Machine-learning estimates, not calculations

surrogate HSE06 hybrid DFT run on o-HfO2 in Pca2_1, orthorhombic, defect pair of interstitial Be and interstitial Mn (remark: shallow levels aren't counted) finished: (4−/5−) defect level above the top of the valence band = 5.95 eV
estimated HSE06 hybrid DFT run on theta-Al2O3, defect pair of As substituting for O and interstitial Fe finished: E_bind (positive if bound) for (As_{O}-Fe_{i})[0] formed from As_{O}[−] + Fe_{i}[+] = 1.18 eV
surrogate HSE06 hybrid DFT run on β-Ga2O3 in C2/m, monoclinic, defect pair of Ta substituting for Ga and interstitial N finished: E_bind (positive if bound) for (Ta_{Ga}-N_{i})[+] formed from Ta_{Ga}[2+] + N_{i}[−] = 1.71 eV
ML-predicted HSE06 hybrid DFT run on 3C-SiC in F-43m, cubic, defect pair of Cl substituting for Si and Mo substituting for C (remark: shallow levels aren't counted) finished: (3+/2+) defect level above the top of the valence band = 0.57 eV
ML-HSE06 hybrid DFT run on cubic Cu2O in Pn-3m, cubic, defect pair of interstitial Mn and interstitial Na (remark: shallow levels aren't counted) finished: (2+/+) defect level above the top of the valence band = 0.94 eV
ML-predicted HSE06 hybrid DFT run on baddeleyite (ZrO2), defect pair of Be substituting for Zr and Ta substituting for Zr (remark: shallow levels aren't counted) finished: (−/2−) defect level above the top of the valence band = 4.99 eV
ML-HSE06 hybrid DFT run on diamond-cubic Ge, defect pair of a substitutional Bi dopant and interstitial Cl finished: E_bind (positive if bound) for (Bi_{Ge}-Cl_{i})[0] formed from Bi_{Ge}[+] + Cl_{i}[0] + e⁻ = 0.41 eV
estimated HSE06 hybrid DFT run on tetragonal SrTiO3, N_{i} migration, -3 charge state finished: migration barrier = 1.63 eV